Rough figures, taken from calculations and perturbed at random.

The short answer is that the approximate r²SCAN E(d = 3.73 Å) − E(nearest pair) for q = -1 (lowest found) for a F–Mg defect pair (F_O–Mg_Hf) in baddeleyite-type HfO2 is 0.7 eV.
For the junction between ZnxCd1−xSe (x = 0.125) and HgxMg1−xSe (x = 0.5) (substrate: GaSb(001)), the valence-band offset (first layer minus the second layer) expected from approximate HSE06 + SOC is 0.31 eV.
If approximate HSE06 is used for a Sc–Li defect pair (Sc_Hf–Li_i) in monoclinic HfO2 (P21/c), the resulting trap level Et − Ev (0/1+) is 0.56 eV.
The approximate HSE06 prediction for the metastable trap depth Ec − Et (1-/0) of a F–vacancy defect pair (F_O–V_Si) in HfSiO4 (I41/amd) (remark: the host may rearrange around F_O–v_Si(0); F_O–v_Si can rearrange into a lower defect) is about 4.15 eV.
As for a MoxW1−xTe2 (x = 0.5)/WSe2 heterobilayer (remark: this method failed a lab check: barrier for holes), the valence-band offset (bottom layer minus the top layer) with approximate r2SCAN+rVV10 with HSE06 band edges comes out at 0.18 eV.
The short answer is that the approximate r²SCAN E_seg (relative to bulk Si0.5Ge0.5) for phosphorus replacing germanium or silicon at the interface of Si0.5Ge0.5 grown on (001)-oriented germanium (1.55×10¹⁴/cm²) (remark: the alloy is an ordered stand-in) is about 0.0 eV.
For the pyrite-type RuTe2 (110)/cubic GaP (110) heterojunction, the conduction-band offset (film minus the substrate) expected from approximate r2SCAN+rVV10 with HSE06 band edges is -2.1 eV.
The trap level Et − Ev (0/1+) obtained with approximate PBE0 for a F–Zr defect pair (F_O–Zr_La) in hexagonal La2O3 is 4.52 eV.
For a system consisting of a Σ3(112) grain boundary in W with C in hole 1, in a 2-fold cell, the approximate HSE06 (Ansatz, on a learned potential's structure, mesh ang: 24) segregation energy normalized by the number of defects is about -2.00 eV.
In this work, the E_bind ((Si_Sb–V_Sb)′′ from Si_Sb′ + V_Sb′, energy released on pairing) for a Si–vacancy defect pair (Si_Sb–V_Sb) in zinc-blende GaSb (remark: Si_Sb–v_Sb(-2) can rearrange into a lower defect; the host may rearrange around Si_Sb–v_Sb(-2); Si_Sb–v_Sb can rearrange into a lower defect; v_Sb(-1) can rearrange into a lower defect; v_Sb can rearrange into a lower defect) at the approximate r²SCAN level is -0.17 eV.
We consider W Σ3(111) with S_W at the tight GB site (2× cell), for which the approximate r2SCAN (VASP, on a learned potential's structure, cutoff ev: 450, mesh ang: 32, semicore: True) segregation energy normalized by the number of defects is -2.3 eV.
Method: approximate r²SCAN; property: activation energy of diffusion; structure: the Ni–vacancy pair moving on the Cu sublattice in fcc Cu (Fm-3m); value: about 2.0 eV.
The approximate r²SCAN value of the E(d = 4.7 Å) − E(nearest pair) for q = -2 (lowest found) for N on O's site next to Na on Mg's site in MgO (Fm-3m) is about -0.51 eV.
Using approximate HSE06 + SOC, we find that the conduction-band offset (second layer minus the first layer) for InAs/In0.8125Al0.1875As0.625Sb0.375 on InAs(001) is about 0.1 eV.
At the approximate r²SCAN level, the energy of the highest saddle point for an impurity jump for the Sn–vacancy pair moving on the Al sublattice in fcc Al (Fm-3m) is 0.28 eV.
For the work of adhesion Wad for rigid separation of the a-HfO2/largely disordered AgPb interface, with 4.5 interfacial O atoms per nm² (remark: a learned potential made the glass), approximate r²SCAN yields about 2.22 J m-2.
